Surrogate-model predictions

[ML-estimated HSE06] Ge-I, Bi on Ge's site next to Te on Ge's site: binding energy in the neutral charge state = 0.33 eV
[estimated HSE06] wurtzite ZnO, Cd_Zn-Cu_Zn complex: complex binding energy for total charge +1 = 0.19 eV
[estimated HSE06] ZnTe (F-43m), nearest-neighbour pair of As substituting for Te and one Cu atom in place of a host Zn atom: pair binding energy at total charge -1 = 0.17 eV
[ML-HSE06] 4H-SiC, Au on Si's site next to interstitial K: energy lowering upon pairing, Au_Si(-1) + K_i(+1) → Au_Si–K_i(0) = 1.07 eV
[estimated HSE06] silicon, P_Si-Co_i pair: complex binding energy, P_Si(+1) + Co_i(+1) → P_Si–Co_i(+2) = -0.53 eV
[ML-predicted HSE06] wurtzite AlN (P63mc), As substituting for N in the first coordination shell of the H interstitial: neutral complex dissociation energy = 0.44 eV
[estimated HSE06] C (Fd-3m), Cu interstitial beside a B_C substitution: association energy for B_C(-1) + Cu_i(0) → B_C–Cu_i(-1) = 0.32 eV
[surrogate HSE06] hexagonal La2O3, S_O-Ti_La pair: charge-neutral pair binding energy = 0.8 eV
[estimated HSE06] wurtzite GaN, F on N's site next to La on Ga's site: binding energy (attraction positive) for F_N(0) + La_Ga(0) → F_N–La_Ga(0) = 1.1 eV
[surrogate HSE06] anatase (TiO2), complex of As on the Ti sublattice and C on the Ti sublattice at nearest-neighbour separation: complex binding energy with E_F at the host's own trapped hole's level = 0.38 eV
[estimated HSE06] cuprite (Cu2O), P on O's site next to a vacancy of Cu: binding energy (positive if they attract) (P_O(+1) + v_Cu(0) + h⁺ → P_O–v_Cu(+2)) = 2.73 eV
[surrogate HSE06] monoclinic ZrO2, extra, interstitial Cu atom beside Mn substituting for Zr: energy released by the reaction Mn_Zr(-1) + Cu_i(+1) → Mn_Zr–Cu_i(0) = 1.28 eV